Formula	Theory	Remark	Result
Rb2HgO2(001) on top of Cu2GeSe3(010)	ML-r²SCAN+rVV10 with HSE06 band edges	-	valence offset (film less substrate) -0.1 eV
ScGa/BeTe(001) Schottky contact	ML-r²SCAN with HSE06 band edges	this method failed a lab check	electron barrier 1.4 eV